Estimates, from a fitted model

# ML-estimated static dielectric constant; ML-estimated melting point [K]
YbHfTaO6 21.6, 2415
CdSnSb2 17.2, 679
gadolinium zirconium oxide Gd4Zr3O12 26.4, 2558
LiTcS4·3H2O 5.5, 504
Eu6Ge3O18SrZr 15.9, 1950
TeI2 12.2, 544
HMoNbO6 19.0, 1130
Cr0.5Ti1.5O5 18.1, 1185
potassium copper niobium oxide K2CuNb4O12 28.6, 1588
lead titanium hafnium oxide PbTi0.67Hf0.33O3 277, 1454
Pb0.4Sr0.6ZrO3 61, 2240
Ba2Cr2Se3F2 12.8, 1536
cobalt manganese chromium oxide Co0.6Mn0.4CrO4 8.7, 1193
calcium strontium manganese oxide Ca0.3Sr0.7MnO3 39.5, 1824
samarium neodymium oxide SmNdO3 23.9, 2459
Zn0.9071Sb0.259Cd0.0789Te0.755 11.6, 1280